Estimated by a model fitted to DFT

Q: What does ML-estimated r2SCAN+rVV10 give for P6/mmm TiB2(10-11) on P6322 Ni3N(10-11)?
A: The work of separation is 4.95 J/m2.

Task: estimate the ML-estimated r2SCAN+rVV10 result for rhombohedral NiTiO3(0001)/tetragonal SrAu2O4(110).
Answer: work of separation 1.93 J/m2

Q: What does ML-estimated r2SCAN+rVV10 give for trigonal Ni2In3(0001)/body-centered tetragonal In(101)?
A: The work of separation is 1.62 J/m2.

Q: What does ML-estimated r2SCAN+rVV10 give for cubic RbF(100)/rhombohedral CaCN2(01-12)?
A: The work of separation is 0.38 J/m2.

Task: estimate the ML-estimated r2SCAN+rVV10 result for cubic BaO(100)/orthorhombic BaCO3(101).
Answer: work of separation 0.61 J/m2

Q: What does ML-estimated r2SCAN+rVV10 give for tetragonal TiAl(110)/cubic LuMg(110)?
A: The work of separation is 2.39 J/m2.

Task: estimate the ML-estimated r2SCAN+rVV10 result for cubic Co2MnSi(111)/fcc Pb(100).
Answer: work of separation 2.44 J/m2

Q: What does ML-estimated r2SCAN+rVV10 give for C2/m Sr2Ru3O10(100) on Fm-3m Rb2S(111) (remark: this method failed a lab check: work of separation)?
A: The work of separation is 0.56 J/m2.